Machine-learning estimates, not calculations

AlN, diffusion of the Te_N-Va_N complex, charge state +4 by ML-r2SCAN meta-GGA → migration barrier 3.5 eV
bulk 2H-WS2 (No. 194), migration of the palladium interstitial, charge state +2 by ML-estimated r2SCAN meta-GGA → migration barrier 1.3 eV
bixbyite Y2O3 (No. 206), migration of the chlorine interstitial, charge state -1 by estimated HSE06 hybrid DFT → migration barrier 1.64 eV
SiC (P63mc), Mn migration by the interstitial mechanism, 4H, charge +1 by surrogate r2SCAN meta-GGA → migration barrier 3.25 eV
hexagonal BN (No. 194), migration of the lanthanum interstitial, charge state +1 by ML-r2SCAN meta-GGA → migration barrier 0.4 eV
tetragonal SrTiO3 (No. 140), migration of the tungsten interstitial, charge state +2 by estimated HSE06 hybrid DFT → migration barrier 2.02 eV
Si (Fd-3m), Cu migration by the vacancy mechanism, diamond-cubic, on Si's site, paired with a vacancy of Si, charge -1 by estimated r2SCAN meta-GGA → migration barrier 1.25 eV
corundum Al2O3 (No. 167), migration of the molybdenum interstitial, charge state +6 by surrogate r2SCAN meta-GGA → migration barrier 4.9 eV